Approximate values: calculated results with some random noise added.

Using approximate HSE, we find that the metastable (3-/4-) level relative to the valence band maximum for the Si_{Al}–Hf_{Al} center in alpha-Al2O3 (remark: Hf_Al–Si_Al(-4) can rearrange into a lower defect; some electrons of Hf_Al–Si_Al(-4) may be the host's own) is 7.44 eV.
In this work, the metastable (6+/5+) level relative to the valence band maximum for the Cu_{i}–S_{O} center in monoclinic HfO2 (remark: S_O–Cu_i(+6) may not be converged; a level of S_O–Cu_i may be missing) at the approximate HSE level is 1.65 eV.
[approximate HSE] The metastable (+/0) level relative to the valence band maximum for the Zn_{Ga}–C_{N} center in GaN is 0.45 eV.
Modelling Si on Hf's site next to a vacancy of Hf in HfZrO4 (Pc, an ordered alloy) (remark: the host may rearrange around Si_Hf–v_Hf(-1)) with approximate r²SCAN, one finds that the metastable (-/2-) level relative to the valence band maximum is 0.65 eV.
The approximate r²SCAN data give the metastable (2+/+) level relative to the valence band maximum for B on C's site next to F on C's site in 4H-SiC (P63mc) as 1.18 eV.
Method: approximate r²SCAN; property: metastable (0/-) level relative to the valence band maximum; structure: the v_{O}–Ca_{Ga} center in β-Ga2O3 (C2/m); value: about 1.59 eV.
The approximate r²SCAN number for the metastable (+/0) level relative to the valence band maximum of the Lu_{Hf}–C_{O} center in monoclinic HfO2 is about 2.67 eV.
Question: For the v_{Sb}–Be_{Ga} center in GaSb, what is the metastable (0/-) level relative to the valence band maximum in approximate HSE? Answer: 0.29 eV.
The approximate r²SCAN result for the metastable (3-/4-) level relative to the valence band maximum of the Ta_{Hf}–Sr_{Hf} center in orthorhombic HfO2 (Pca21) (remark: some electrons of Sr_Hf–Ta_Hf(-4) may be the host's own) is 4.91 eV.
The approximate r²SCAN result for the metastable (3+/2+) level relative to the valence band maximum of the H_{i}–C_{O} center in c-In2O3 (remark: the host may rearrange around C_O–H_i(+3)) is about 1.28 eV.
Within the approximate r²SCAN approximation, the metastable (0/-) level relative to the valence band maximum for the v_{Se}–In_{Zn} center in SeZn takes the value about 1.8 eV.
With approximate r²SCAN, the metastable (2-/3-) level relative to the valence band maximum for C on Si's site next to interstitial O in β-Si3N4 (P63/m) (remark: C_Si–O_i can rearrange into a lower defect) is about 5.21 eV.
If approximate r²SCAN is used for the H_{i}–v_{Zr} center in tetragonal O4SiZr (I41/amd), the resulting metastable (2-/3-) level relative to the valence band maximum is 0.9 eV.
Within approximate HSE, the metastable (3+/2+) level relative to the valence band maximum for the v_{Si}–B_{C} center in 4H-CSi (P63mc) (remark: B_C–v_Si can rearrange into a lower defect) comes to 1.3 eV.
The metastable (2+/+) level relative to the valence band maximum that approximate r²SCAN assigns to the v_{O}–N_{O} center in monoclinic ordered Hf0.5Zr0.5O2 (Pc, an ordered alloy) (remark: a level of N_O–v_O may be missing) is 0.39 eV.
In this work, the metastable (2+/+) level relative to the valence band maximum for Cl on O's site next to Ge on Al's site in α-Al2O3 (R-3c) at the approximate HSE level is about 4.68 eV.
For the v_{Si}–P_{Si} center in zircon (O4SiZr) (remark: P_Si–v_Si can rearrange into a lower defect), we find the approximate HSE metastable (-/2-) level relative to the valence band maximum to be 2.7 eV.
